Properties predicted by machine learning for known or invented materials (not simulated directly)

Calculations on glassy P20Sb13Te67 with ML-r2SCAN with HSE06's shift (remark: a learned potential made the glass; this method failed a lab check) yield a predicted Tauc gap of 0.6 eV.

Calculations on amorphous Ti16Sb14As4Se66 with ML-r2SCAN with HSE06's shift (remark: a learned potential made the glass; this method failed a lab check) yield a predicted Tauc gap of 1.4 eV.

Calculations on amorphous S71Pb29 oxide with ML-r2SCAN with HSE06's shift (remark: a learned potential made the glass; this method failed a lab check) yield a predicted Tauc gap of 5.4 eV.

With ML-r2SCAN with HSE06's shift, we obtain for glassy Si0.91Ta0.09OxNy (N/(N+O) = 0.71) (remark: a learned potential made the glass; this method failed a lab check) a predicted Tauc gap of 3.7 eV.

Calculations on glassy Zr0.45Sr0.32Al0.23O1.565 with ML-r2SCAN with HSE06's shift (remark: a learned potential made the glass; this method failed a lab check) yield a predicted Tauc gap of 5.4 eV.

With ML-r2SCAN with HSE06's shift, we obtain for glassy Zr0.61Nb0.22La0.17O2.025 (remark: a learned potential made the glass; this method failed a lab check) a predicted Tauc gap of 4.6 eV.

With ML-r2SCAN with HSE06's shift, we obtain for glassy Te0.8Nb0.2O2.1 (remark: a learned potential made the glass; this method failed a lab check) a predicted Tauc gap of 3.5 eV.

With ML-r2SCAN with HSE06's shift, we obtain for melt-quenched amorphous Hf–Zr–Al–O (19.3 at.% Hf, 7.9 at.% Zr, 7.3 at.% Al and 65.5 at.% O) (remark: a learned potential made the glass; this method failed a lab check) a predicted Tauc gap of 5.4 eV.

Calculations on glassy Si0.6B0.23Sr0.17OxNy (N/(N+O) = 0.34) with ML-r2SCAN with HSE06's shift (remark: a learned potential made the glass; this method failed a lab check) yield a predicted Tauc gap of 5.3 eV.

With ML-r2SCAN with HSE06's shift, we obtain for glassy Si0.53Te0.31Hf0.16O2 (remark: a learned potential made the glass; this method failed a lab check) a predicted Tauc gap of 4.2 eV.

Calculations on melt-quenched amorphous Nb–Al–Hf–Ta–O (11.1 at.% Nb, 9.8 at.% Al, 8.8 at.% Hf, 2.9 at.% Ta and 67.4 at.% O) with ML-r2SCAN with HSE06's shift (remark: a learned potential made the glass; this method failed a lab check) yield a predicted Tauc gap of 4.4 eV.

With ML-r2SCAN with HSE06's shift, we obtain for glassy Al0.57Hf0.43OxNy (N/(N+O) = 0.34) (remark: a learned potential made the glass; this method failed a lab check) a predicted Tauc gap of 4.0 eV.

Calculations on glassy S67Sb6Se27 with ML-r2SCAN with HSE06's shift (remark: a learned potential made the glass; this method failed a lab check) yield a predicted Tauc gap of 1.9 eV.

Calculations on glassy Zn0.69Ga0.23W0.08O1.275 with ML-r2SCAN with HSE06's shift (remark: a learned potential made the glass; this method failed a lab check) yield a predicted Tauc gap of 3.1 eV.

Calculations on glassy Al0.43Si0.36Y0.11B0.1OxNy (N/(N+O) = 0.39) with ML-r2SCAN with HSE06's shift (remark: a learned potential made the glass; this method failed a lab check) yield a predicted Tauc gap of 4.9 eV.

Calculations on melt-quenched amorphous Ti–Si–Hf–O (16.7 at.% Ti, 14 at.% Si, 2.7 at.% Hf and 66.7 at.% O) with ML-r2SCAN with HSE06's shift (remark: a learned potential made the glass; this method failed a lab check) yield a predicted Tauc gap of 4.4 eV.